{"compound": "monoclinic K2PuCl6", "space_group": "C2/m", "method": "ML-r2SCAN+rVV10", "valence-band hole effective mass [mₑ]": 5}
{"compound": "cubic LiH", "space_group": "F-43m", "method": "ML-r2SCAN+rVV10", "valence-band hole effective mass [mₑ]": 0.9}
{"compound": "trigonal K2Cd2Si2O7", "space_group": "P-31m", "method": "ML-HSE06 + SOC", "valence-band hole effective mass [mₑ]": 2.2}
{"compound": "monoclinic Ge2O5", "space_group": "C2/c", "method": "ML-r²SCAN", "valence-band hole effective mass [mₑ]": 4}
{"compound": "triclinic Sc4NiMo2O12", "space_group": "P-1", "method": "ML-r2SCAN+U", "valence-band hole effective mass [mₑ]": 9}
{"compound": "monoclinic Mg6Se5S", "space_group": "C2/m", "method": "ML-r²SCAN", "valence-band hole effective mass [mₑ]": 0.8}
{"compound": "triclinic Tl2NiVF6", "space_group": "P-1", "method": "ML-r2SCAN+U", "valence-band hole effective mass [mₑ]": 27}
{"compound": "tetragonal Na2CF6", "space_group": "P4_2/mnm", "method": "ML-r2SCAN+U", "valence-band hole effective mass [mₑ]": 12}
{"compound": "tetragonal Cs3Mn2Cl7", "space_group": "I4/mmm", "method": "ML-r2SCAN+U+rVV10", "valence-band hole effective mass [mₑ]": 8}
{"compound": "monoclinic C12H13FO3", "space_group": "P2_1", "method": "ML-r2SCAN+rVV10", "valence-band hole effective mass [mₑ]": 11}
{"compound": "tetragonal Ag2BaSnSe4", "space_group": "I-4", "method": "ML-r2SCAN+rVV10", "valence-band hole effective mass [mₑ]": 0.5}
{"compound": "orthorhombic RbAgCdTe2", "space_group": "Cmme", "method": "ML-r2SCAN+rVV10", "valence-band hole effective mass [mₑ]": 0.7}
{"compound": "monoclinic AgTiP2S6", "space_group": "C2", "method": "ML-r²SCAN", "valence-band hole effective mass [mₑ]": 3.0}
{"compound": "Cs2SnN8", "space_group": "C2/m", "method": "ML-r²SCAN", "valence-band hole effective mass [mₑ]": 3.2}
{"compound": "orthorhombic ordered Cs0.25Rb0.75Br", "space_group": "Cmmm", "method": "ML-r2SCAN+rVV10", "valence-band hole effective mass [mₑ]": 3.0}
{"compound": "monoclinic K4W3Mo3O20", "space_group": "P2_1/m", "method": "ML-r2SCAN+U", "valence-band hole effective mass [mₑ]": 11}
{"compound": "triclinic C24H28B2N16O2Sr", "space_group": "P-1", "method": "ML-r2SCAN+rVV10", "valence-band hole effective mass [mₑ]": 15}
{"compound": "monoclinic BSeF", "space_group": "P2_1/m", "method": "ML-r2SCAN+rVV10", "valence-band hole effective mass [mₑ]": 0.5}
{"compound": "monoclinic ThZr2F12", "space_group": "C2/m", "method": "ML-r²SCAN", "valence-band hole effective mass [mₑ]": 10}
{"compound": "triclinic Lu4Ti3Po2IrO18", "space_group": "P-1", "method": "ML-r²SCAN", "valence-band hole effective mass [mₑ]": 9}
{"compound": "monoclinic Nd4N2Te3", "space_group": "C2/m", "method": "ML-r2SCAN+rVV10", "valence-band hole effective mass [mₑ]": 0.5}
{"compound": "KInS2", "space_group": "R-3m", "method": "ML-r²SCAN", "valence-band hole effective mass [mₑ]": 1.2}
{"compound": "cubic Hf3SnO8", "space_group": "P-43m", "method": "ML-r²SCAN", "valence-band hole effective mass [mₑ]": 3}
{"compound": "monoclinic Sc2Sn2O7", "space_group": "C2/m", "method": "ML-r²SCAN", "valence-band hole effective mass [mₑ]": 3}